Learned estimates of DFT results

Task: estimate the ML-r2SCAN+rVV10 shifted to the HSE06 gap result for rhombohedral K₃Y₃NpO₈ [R3̄m].
Answer: refractive index at 589 nm (across c) 1.9

Task: estimate the ML-r2SCAN+rVV10 shifted to the HSE06 gap result for rhombohedral Bi₃SbTe₃S₃ [R3m].
Answer: refractive index at 589 nm (across c) 6.2

Task: estimate the ML-r2SCAN shifted to the HSE06 gap result for rhombohedral K₃Sc₃SnS₈ [R3̄m].
Answer: refractive index at 589 nm (across c) 2.6

Task: estimate the ML-r2SCAN shifted to the HSE06 gap result for rhombohedral Sr₂Ca(BO₃)₂ [R3̄m].
Answer: refractive index at 589 nm (across c) 1.7